an ML model of a dielectric-dependent hybrid + SOC gives the β-Ga1.5In0.5O3–β-Ga2O3 heterointerface grown on β-AlGaO3(010) (remark: this method failed a lab check) a valence band offset (β-In0.5Ga1.5O3 relative to β-Ga2O3) of 0.12 eV.
ML-r2SCAN+rVV10 predicts that Mn3SnGe2MoAs10 (Pm) has an estimated VBM–CBM gap of 0.00 eV.
ML-r2SCAN+U gives HfMnCa2O6 (No. 14) a hole eff. mass of 4.6 m₀.
ML-r2SCAN+rVV10 gives amorphous Pb67Al33 oxynitride with 13% N (remark: a learned potential made the glass) a density (d) of 6.85 g/cm³.
ML-r2SCAN+rVV10 with HSE06 band edges gives P63mc AlN(10-10) on R-3m Sr3Sb2O8(01-12) a valence band offset (AlN relative to Sr3Sb2O8) of 1.40 eV.
an ML model of a dielectric-dependent hybrid + SOC gives KTaO3/K0.5Ag0.5Ta0.5Sb0.5O3 on Ca0.5Pb0.5SnO3(001) (remark: this method failed a lab check) a valence band offset (KTaO3 relative to K0.5Ag0.5Ta0.5Sb0.5O3) of 0.00 eV.
ML-r2SCAN+rVV10 predicts that As3SbO10 (No. 85) (remark: without LO-TO splitting) has a maximum zone-center phonon frequency (no LO-TO splitting) of 981 cm^-1.
ML-r²SCAN predicts that ZnHgCS4 (No. 82) has a bulk modulus K of 40.8 GPa.
ML-RPBE predicts that the (100) surface of Mg5ZnGa6 (Immm) has an adsorption energy of atomic nitrogen at the GGA-RPBE level of 0.15 eV.
ML-r2SCAN+rVV10 predicts that a (100)-oriented surface of Hg3Sn3Cu6Sb17Te9S30 (No. 8) has a surface energy per unit area of 0.31 J/m2.
ML-HSE06 gives B53O (No. 160) an estimated VBM–CBM gap of 0.00 eV.
ML-r2SCAN with HSE06's shift predicts that a-(ZrO2)0.844(Nb2O5)0.087(La2O3)0.069 (remark: a learned potential made the glass; this method failed a lab check) has an estimated optical band gap (Tauc) of 4.59 eV.